Estimated by a model fitted to DFT

compound & symmetry & system & method & remark & result \\
\hline
orthorhombic hafnium(IV) oxide (HfO2) & Pca21 & indium-nitrogen pair (InHf–NO) & ML-predicted HSE06 & shallow levels aren't counted & (0/-) thermodynamic transition level above the valence band edge 2.12 eV \\
monoclinic ZrO2 & P21/c & Si on Zr's site next to Sn on Zr's site & surrogate HSE06 & shallow levels aren't counted & (0/2-) thermodynamic transition level below the conduction band edge 1.19 eV \\
tetragonal germanium(IV) oxide & - & boron-magnesium pair (BGe–MgGe) & estimated HSE06 & shallow levels aren't counted & (+/0) thermodynamic transition level above the valence band edge 0.25 eV \\
gallium monoarsenide (GaAs) & - & magnesium-copper pair (Mg_Ga–Cu_i) & ML-predicted HSE06 & - & E_bind (positive = bound) for (Mg_Ga-Cu_i)^{0} from Mg_Ga^{-} + Cu_i^{+} 0.5 eV \\
β-gallium sesquioxide & C2/m & silver-aluminum pair (AgGa–AlGa) & ML-estimated HSE06 & shallow levels aren't counted & (-/2-) thermodynamic transition level above the valence band edge 1.96 eV \\
α-aluminum(III) oxide & - & cadmium-oxygen pair (Cd_Al–O_i) & estimated HSE06 & - & E_bind (positive = bound) for (Cd_Al-O_i)^{0} from Cd_Al^{-} + O_i^{+} 0.95 eV \\
gallium mononitride (GaN) & - & phosphorus-strontium pair (PN–SrGa) & estimated HSE06 & - & E_bind (positive = bound) for neutral defects 0.08 eV \\
alpha-quartz SiO2 & P3221 & Cu on Si's site next to interstitial Na & ML-estimated HSE06 & - & E_bind (positive = bound) for (Cu_Si-Na_i)^{-} from Cu_Si^{2-} + Na_i^{+} 2.92 eV \\
monoclinic ordered Hf0.5Zr0.5O2 & Pc & beryllium-tungsten pair (BeHf–WHf), alloy with ordered site occupancy & estimated HSE06 & - & E_bind (positive = bound) for (Be_Hf-W_Hf)^{0} from Be_Hf^{2-} + W_Hf^{2+} 1.11 eV \\
InGaZnO4 & P2/m & Ga on Zn's site next to O on In's site, an ordered alloy & estimated HSE06 & - & E_bind (positive = bound) for Fermi energy at mid-gap -0.15 eV \\
4H-SiC & P63mc & B on C's site next to interstitial Li & surrogate HSE06 & - & E_bind (positive = bound) for (B_C-Li_i)^{+} from B_C^{0} + Li_i^{+} 0.63 eV \\
BN & F-43m & Hf on B's site next to O on N's site & ML-HSE06 & - & E_bind (positive = bound) for neutral defects 3.01 eV \\